Machine-learning estimates, not calculations

Formula	Symmetry	System	Theory	Remark	Result
monoclinic HfO2	-	Cu_i-F_i pair	ML-HSE06	shallow levels aren't counted	energy of the +1/0 transition above the valence band top 2.62 eV
monoclinic ZrO2	P21/c	N on the O sublattice as a nearest neighbour of P on the O sublattice	ML-HSE06	-	binding energy at E_F = mid-gap 2 eV
α-Al2O3	-	Co_int(0)	estimated r2SCAN	-	migration energy 1.77 eV
diamond cubic Si	Fd-3m	Fe_i interstitial beside a F interstitial	estimated HSE06	shallow levels aren't counted	ε(+1/0) − E_V 0.33 eV
SiC	P63mc	migration of interstitial Mo, 4H, charge +2	ML-estimated r2SCAN	-	energy barrier for diffusion (excluding formation) 2.98 eV
bixbyite Sc2O3	-	first-neighbour pair formed by Y substituting for Sc and one As atom in place of a host O atom	ML-estimated HSE06	-	binding energy (positive if they attract) (As_O(-1) + Y_Sc(-2) → As_O–Y_Sc(-3)) 0.23 eV
cubic diamond (C)	-	B substituting for C next to Ga substituting for C	ML-HSE06	-	binding energy in the neutral charge state 2.39 eV
cubic BN	-	Cl on N's site next to a vacancy of B	ML-predicted HSE06	-	binding energy (attraction positive) for Cl_N(+2) + v_B(-3) → Cl_N–v_B(-1) 5.76 eV